Approximate values: calculated results with some random noise added.

Using approximate HSE06, we find that the association energy (E_F at midgap, positive if bound) for a defect pair of H in an interstitial position and H in an interstitial position in zinc-blende gallium(III) phosphide (F4̄3m, no. 216) is about 1.66 eV.
Going by approximate r²SCAN with hybrid band edges, the conduction band offset (CBO, Be₀.₉Si₀.₁O₁.₁ minus Si) for amorphous Be₀.₉Si₀.₁O₁.₁ on top of Si (remark: a learned potential made the glass; this method failed its lab check) should be 2.87 eV.
When interstitial In diffusion in tungsten disulphide (P6₃/mmc, no. 194, bulk 2H, q = +1) (remark: r2SCAN's barrier changed by -0.28 eV from the smaller supercell to the larger, so it may not be converged in the cell's size) is treated with approximate r2SCAN, the ΔE_m for migration in the (0 0 1) plane is 1.4 eV.
What does approximate r2SCAN give for the migration barrier in all three dimensions of interstitial H diffusion in silicon carbide (F4̄3m, no. 216, 3C, q = -1) (remark: The final single points moved r2SCAN's barrier by -0.21 eV, so it depends on the k-points, or on which electronic state a run finds; At the lowest form or the saddle a carrier is only weakly bound, and spreads over much of the supercell)? about 2.0 eV.
The approximate r²SCAN with HSE06 band edges value of the barrier height Φ_Bp for the Lu₃Si₅/Si(111) interface, with Se segregation (remark: this method failed its lab check) is 0.72 eV.
According to approximate HSE06, the segregation energy E_seg from the In₀.₂₅Ga₀.₇₅As interior for In₀.₂₅Ga₀.₇₅As on (001) GaAs with Se substitution for As at the interface (incorporated dose: 1.56x10^14 at/cm2) equals 0.0 eV.
The approximate HSE06 value of the migration energy along [0 1 0] for interstitial S diffusion in gallium(III) oxide (C2/m, no. 12, β-phase, q = 0) is 0.46 eV.
For the migration barrier in all three dimensions for interstitial C diffusion in aluminum arsenide (F4̄3m, no. 216, zinc-blende, q = 0, unpaired electrons: 2) (remark: The search reached its limit of time before it had tried every likely hop, so a lower path is likelier than usual; If the spin changes on the way, to 0 unpaired electrons, the barrier in r2SCAN could be as low as 0.93 eV; If the spin changes on the way, to 0 unpaired electrons, the barrier in HSE06 could be as low as 0.80 eV), the approximate r2SCAN value is 1.5 eV.
In approximate r²SCAN with HSE06 band edges, the barrier height Φ_Bn associated with the Au₃Zn/4H-SiC(0001) interface (remark: this method failed its lab check) is about 1.23 eV.
The entry for a Σ9(114) W grain boundary with the atom at the expanded site removed records the approximate r²SCAN (Ansatz, on a learned potential's structure, mesh ang: 24, spin orbit: True) average segregation energy per defect as about -3.5 eV.
For the energy of the interstitial configuration at the interface, measured from the primary interface site for O as an interstitial at the interface of Ge on Si(111) (1.95×10¹⁴ per cm²), the approximate r2SCAN value is about 0.03 eV.
In the case of a CdBr₂/PbI₂ van der Waals heterostructure (remark: this method failed a lab check: barrier for holes), the ΔE_v (PbI₂ relative to CdBr₂) from approximate r²SCAN+rVV10 with HSE06 band edges is about 1.36 eV.
Note that the approximate HSE06 migration energy along [0 0 1] for interstitial Ta diffusion in silicon nitride (P6₃/m, no. 176, β-phase, q = +2, unpaired electrons: 3) is 2.7 eV.
Our approximate r2SCAN estimate of the metastable (2-/-) defect level above the top of the valence band for La on Hf's site next to Y on Hf's site in HfZrO4 (Pc, an ordered alloy) is 0.27 eV.
